Machine-learning estimates, not calculations

Compound	Space group	System	Theory	Remark	Result
α-alumina	R-3c	silicon on the oxygen site neighboring nickel in an interstitial position	surrogate DFT-HSE06	shallow levels aren't counted	transition level ε(8+/6+) measured down from the CBM 7.16 eV
α-gallium nitride	-	hafnium on the gallium site neighboring zinc on the gallium site	estimated DFT-HSE06	-	binding energy Eb for neutral pair from neutral constituents (> 0 is attractive) 3.43 eV
rutile tin dioxide	P4_2/mnm	calcium on the tin site neighboring nitrogen on the oxygen site	ML-estimated DFT-HSE06	shallow levels aren't counted	transition level ε(2+/+) measured from the VBM 1.28 eV
orthorhombic hafnium oxide (HfO2)	Pca2_1	In_i diffusion, polar orthorhombic, q = +3	ML-estimated DFT-HSE06	-	migration barrier 2.23 eV
bixbyite In2O3	Ia-3	Zn on In's site next to interstitial Be	estimated DFT-HSE06	-	binding energy Eb for Zn_In (q = 0) + Be_i (q = +2) -> (Zn_In–Be_i) (q = +2) (> 0 is attractive) 0.69 eV
alpha-quartz GeO2	P3121	Ca on Ge's site next to S on O's site	ML-predicted DFT-HSE06	-	binding energy Eb for Ca_Ge (q = 0) + S_O (q = +1) -> (Ca_Ge–S_O) (q = +1) (> 0 is attractive) 3.52 eV
beta-Ga2O3	C2/m	interstitial Ga next to interstitial vanadium (V, which isn't a vacancy)	estimated DFT-HSE06	-	binding energy Eb for Ga_i (q = +3) + vanadium_i (q = +3) -> (Ga_i–vanadium_i) (q = +6) (> 0 is attractive) -1.92 eV
4H-silicon carbide	P6_3mc	arsenic on the silicon site neighboring beryllium in an interstitial position	estimated DFT-HSE06	-	binding energy Eb for EF at the CBM (> 0 is attractive) 0.23 eV